About these data: all values are estimated by a machine-learned model of the named method and are neither calculated nor measured. Some random noise has been added.

Modelling Pt(111) on Al2SiO5(101) (andalusite structure) with 5.3e14 Al atoms per square centimetre trapped beneath the film (remark: this method failed a lab check: a work of adhesion's change between two substrates) with ML-r2SCAN+rVV10, one finds that the relaxed work of separation is 1.7 J/m2.
In the ML-r2SCAN+rVV10 description of Pt(001) in contact with paratellurite-type TeO2(101) across an interface containing a sheet density of 4.6e14 F atoms per cm² (remark: this method failed a lab check: a work of adhesion's change between two substrates), the relaxed work of separation (cost per unit area of detaching the film, with the impurity on the more favourable face) is 0.7 J/m².
For Ni(001) on TiO2(110) (rutile structure) with O impurities at 1.2e15 cm⁻² between them (remark: not checked against measurements), we find the ML-r2SCAN relaxed work of adhesion to be 0.68 J/m2.
For an overlayer of Au(001) on MnP-type IrSi(011) with O at an areal density of 6.0 nm^-2 at the buried interface (remark: not checked against measurements), we find the ML-r2SCAN work of separation to be 0.7 J/m2.
Method: ML-r2SCAN; property: work of separation; structure: W(110) in contact with ZnO(10-10) (wurtzite structure) across an interface containing 3.0 atoms/nm² of N (remark: not checked against measurements); value: about 1.7 J/m2.
Going by ML-r2SCAN, the relaxed separation work for Rh(111) bonded to rutile-type MgF2(101) with 3.9e14 Al atoms per square centimetre in between (remark: not checked against measurements) should be 0.52 J/m2.
With exchange and correlation described by ML-r2SCAN, the relaxed separation work (lower of the values for leaving the impurity on the film or on the substrate) for the interface between Ir(111) and rock salt-type TaN(001) containing B at a coverage of 0.13 ML (remark: not checked against measurements) is 3.42 J/m².
In this work, the work of separation (relaxed separated slabs minus the joined interface, per unit area, with the impurity on its preferred side) for the interface between Cd(0001) and B-ended CuAl2-type Ta2B(001) containing 1.2e15 Cl atoms per square centimetre (remark: not checked against measurements) at the ML-r2SCAN level is 0.3 J/m².
The value we adopt for the ML-r2SCAN+rVV10 relaxed work of separation (impurity left on the energetically preferred surface) of Cu(111) bonded to ZrC(001) (rock salt structure) with 0.42 ML of Cl in between (remark: this method has passed no lab check, and failed one on pairs that react) is about 0.9 J/m².
Within ML-r2SCAN+rVV10, the relaxed separation energy per unit area for the Bi(0001)/fluorite-type ThO2(111) stack with 10.7 atoms/nm² of Cl between the layers (remark: this method failed a lab check: a work of adhesion's change between two substrates) comes to 0.5 J/m2.
System: an interface holding an amount of F equivalent to 0.56 ML between Cu3Au(111) and rutile-type IrO2(101) (remark: not checked against measurements); functional: ML-r2SCAN; interfacial work of separation (both surfaces relaxed, impurity retained by the one that binds it more strongly): 1.63 J/m2.
For the Zr(0001)/Hf-ended aluminium diboride-type HfB2(0001) boundary decorated with 6.7e14 Ti atoms per square centimetre (remark: this method has passed no lab check, and failed one on pairs that react), the relaxed adhesion energy (work per area to split the interface, minimized over which surface keeps the impurity) expected from ML-r2SCAN+rVV10 is 4.0 J/m².
System: the Cr(110)/Ta-ended tungsten carbide-type TaN(0001) stack with B at 0.17 monolayer coverage between the layers (remark: this method has passed no lab check, and failed one on pairs that react); functional: ML-r2SCAN+rVV10; relaxed film-substrate work of separation: 5.3 J/m2.
The ML-r2SCAN number for the relaxed work of separation of Zr-ended aluminium diboride-type ZrB2(0001) coated with Al3Sc(111), with 12.4 atoms/nm² of B at the boundary (remark: not checked against measurements) is 3.1 J/m².
If you need the separation energy per unit area (after relaxation, impurity kept on the side that minimizes the energy) for Rh(001) deposited over C at 13.4 atoms per nm² on HfO2(101) (tetragonal zirconia structure) (remark: this method failed a lab check: a work of adhesion's change between two substrates), ML-r2SCAN+rVV10 gives 0.5 J/m².
For Bi(0001) on Ga2O3(100) (β-gallia structure) with 12.3 C atoms per square nanometre between them (remark: this method failed a lab check: a work of adhesion's change between two substrates), the relaxed work of separation at the ML-r2SCAN+rVV10 level of theory is 0.31 J/m2.
Method: ML-r2SCAN; property: work of separation; structure: CoAl(110) bonded to LiAlO2(100) (γ-LiAlO2 structure) with N at an areal density of 4.2 nm^-2 in between (remark: not checked against measurements); value: 0.4 J/m2.
The ML-r2SCAN functional places the work of separation after relaxation for the W(110)-on-rock salt-type ZrC(110) interface carrying F at 14.4 atoms per nm² (remark: not checked against measurements) at 1.06 J/m².
